Estimated by a model fitted to DFT

| crystal | space group | case | functional | remark | result |
|---|---|---|---|---|---|
| α-GaN | - | Hf–N defect pair (Hf_Ga–Nᵢ) | ML-estimated HSE | shallow levels aren't counted | (+2/+1) double donor level above the valence band 0.93 eV |
| quartz (SiO₂) | P3₂21 | Ge–Cu defect pair (Ge_Si–Cuᵢ) | ML-estimated HSE | shallow levels aren't counted | (+2/+1) double donor level above the valence band 1.32 eV |
| sinoite (Si₂N₂O) | - | Al–Li defect pair (Al_Si–Liᵢ) | estimated HSE | shallow levels aren't counted | (+1/0) donor level above the valence band 0.09 eV |
| wurtzite AlN | - | Sn–Ta defect pair (Sn_Al–Ta_Al) | surrogate HSE | shallow levels aren't counted | (0/-1) acceptor level above the valence band 4.77 eV |
| diamond cubic Si | - | Sb–Zn defect pair (Sb_Si–Zn_Si) | estimated HSE | shallow levels aren't counted | (0/-1) acceptor level above the valence band 0.29 eV |
| 4H-SiC | - | As–Mg defect pair (As_Si–Mg_Si) | surrogate HSE | shallow levels aren't counted | (0/-1) acceptor level above the valence band 0.8 eV |
| zinc blende SiGe | F4̄3m | B–Mn defect pair (B_Ge–Mn_Ge), alloy with ordered site occupancy | ML-estimated HSE | shallow levels aren't counted | (0/-1) acceptor level above the valence band 0.48 eV |
| cubic Y2O3 | Ia-3 | Nb on Y's site next to Zn on Y's site | ML-estimated HSE | shallow levels aren't counted | (+2/+1) double donor level above the valence band 0.63 eV |
| sapphire (Al₂O₃) | - | Fe–F defect pair (Fe_Al–Fᵢ) | ML-HSE | shallow levels aren't counted | (-2/-3) triple acceptor level above the valence band 7.91 eV |
| monoclinic ZrO₂ | P2₁/c | Sb–Zn defect pair (Sb_Zr–Zn_Zr) | estimated HSE | shallow levels aren't counted | (+2/+1) double donor level above the valence band 0.37 eV |
| rutile SnO₂ | - | Be–N defect pair (Be_Sn–N_O) | ML-predicted HSE | shallow levels aren't counted | (+1/0) donor level above the valence band 1.97 eV |
| cubic diamond (C) | - | Pt–Ti defect pair (Pt_C–Ti_C) | estimated HSE | shallow levels aren't counted | (+1/0) donor level above the valence band 1.77 eV |